According to ML-r²SCANh, Ti4Th2BaO13 (No. 12) (remark: without LO-TO splitting) has a highest-frequency Γ mode without LO–TO splitting of 843 cm⁻¹. At the ML-r²SCAN level, Ni6Rb2CsF15 (No. 74) (remark: without LO-TO splitting) shows a highest-frequency Γ mode without LO–TO splitting of 530 cm⁻¹. At the ML-r²SCAN level, GdNdO3 (R-3) (remark: without LO-TO splitting) shows a highest-frequency Γ mode without LO–TO splitting of 555 cm⁻¹. According to ML-r²SCAN+rVV10, RbCs3Te2 (No. 115) (remark: without LO-TO splitting) has a highest-frequency Γ mode without LO–TO splitting of 110 cm⁻¹. According to ML-r²SCAN+U, FeScLa2O6 (No. 14) (remark: without LO-TO splitting) has a highest-frequency Γ mode without LO–TO splitting of 674 cm⁻¹. At the ML-r²SCAN+U level, TcCrSr2O6 (No. 148) (remark: without LO-TO splitting) shows a highest-frequency Γ mode without LO–TO splitting of 783 cm⁻¹. At the ML-r²SCAN level, Be2CaP2 (No. 164) (remark: without LO-TO splitting) shows a highest-frequency Γ mode without LO–TO splitting of 518 cm⁻¹. At the ML-r²SCAN level, NbTi3O4 (No. 221) (remark: without LO-TO splitting) shows a highest-frequency Γ mode without LO–TO splitting of 519 cm⁻¹. At the ML-r²SCAN level, AgRhO2 (R-3m) (remark: without LO-TO splitting) shows a highest-frequency Γ mode without LO–TO splitting of 614 cm⁻¹. According to ML-r²SCAN, cesium metatantalate (No. 14) (remark: without LO-TO splitting) has a highest-frequency Γ mode without LO–TO splitting of 886 cm⁻¹. According to ML-r²SCAN, Tb2Cr2Cl (P63/mmc) (remark: without LO-TO splitting) has a highest-frequency Γ mode without LO–TO splitting of 278 cm⁻¹. At the ML-r²SCAN+rVV10 level, BiNbO5 (P2) (remark: without LO-TO splitting) shows a highest-frequency Γ mode without LO–TO splitting of 829 cm⁻¹. According to ML-r²SCAN+rVV10, Li3Hf6Zr3Te3N7 (R-3m) (remark: without LO-TO splitting) has a highest-frequency Γ mode without LO–TO splitting of 612 cm⁻¹. According to ML-r²SCAN+rVV10, trirubidium antimonide (No. 194) (remark: without LO-TO splitting) has a highest-frequency Γ mode without LO–TO splitting of 108 cm⁻¹. At the ML-r²SCAN level, Ni4Al2Co3 (No. 63) (remark: without LO-TO splitting) shows a highest-frequency Γ mode without LO–TO splitting of 363 cm⁻¹. According to ML-r²SCAN, CaMg5As4 (P-3m1) (remark: without LO-TO splitting) has a highest-frequency Γ mode without LO–TO splitting of 297 cm⁻¹. At the ML-r²SCAN level, Nb2Ca3O8 (No. 12) (remark: without LO-TO splitting) shows a highest-frequency Γ mode without LO–TO splitting of 829 cm⁻¹. According to ML-r²SCAN+rVV10, PtSnGaNa4Se7 (No. 6) (remark: without LO-TO splitting) has a highest-frequency Γ mode without LO–TO splitting of 276 cm⁻¹. According to ML-r²SCAN, Ga3In3Ba6SiO17 (No. 146) (remark: without LO-TO splitting) has a highest-frequency Γ mode without LO–TO splitting of 845 cm⁻¹. At the ML-r²SCAN level, BeB2C2 (Pmmn) (remark: without LO-TO splitting) shows a highest-frequency Γ mode without LO–TO splitting of 1294 cm⁻¹. At the ML-r²SCAN level, Ba4BeO5 (P21) (remark: without LO-TO splitting) shows a highest-frequency Γ mode without LO–TO splitting of 802 cm⁻¹. At the ML-r²SCAN level, K7TaS6O24 (No. 148) (remark: without LO-TO splitting) shows a highest-frequency Γ mode without LO–TO splitting of 1270 cm⁻¹. According to ML-r²SCAN, Al3Pd2 (No. 194) (remark: without LO-TO splitting) has a highest-frequency Γ mode without LO–TO splitting of 352 cm⁻¹. According to ML-r²SCAN, DyTe2Mo3Ru4 (No. 55) (remark: without LO-TO splitting) has a highest-frequency Γ mode without LO–TO splitting of 285 cm⁻¹. According to ML-r²SCAN+U, Ni2CdP2O10 (No. 99) (remark: without LO-TO splitting) has a highest-frequency Γ mode without LO–TO splitting of 1182 cm⁻¹. According to ML-r²SCAN, Sc3Na2CsO6 (No. 36) (remark: without LO-TO splitting) has a highest-frequency Γ mode without LO–TO splitting of 675 cm⁻¹. At the ML-r²SCAN+U level, GaMnO3 (No. 63) (remark: without LO-TO splitting) shows a highest-frequency Γ mode without LO–TO splitting of 737 cm⁻¹. At the ML-r²SCAN+rVV10 level, Sc9In5SnSe13 (F222) (remark: without LO-TO splitting) shows a highest-frequency Γ mode without LO–TO splitting of 279 cm⁻¹. At the ML-r²SCAN level, MgCdS2 (I-42d) (remark: without LO-TO splitting) shows a highest-frequency Γ mode without LO–TO splitting of 344 cm⁻¹. At the ML-r²SCANh level, Gd6Nd4Si2PClO17 (No. 2) (remark: without LO-TO splitting) shows a highest-frequency Γ mode without LO–TO splitting of 950 cm⁻¹. At the ML-r²SCAN+U level, CoGaYO6 (P42nm) (remark: without LO-TO splitting) shows a highest-frequency Γ mode without LO–TO splitting of 752 cm⁻¹. According to ML-r²SCAN+rVV10, C16H13NO7Zn (No. 2) (remark: without LO-TO splitting) has a highest-frequency Γ mode without LO–TO splitting of 3474 cm⁻¹.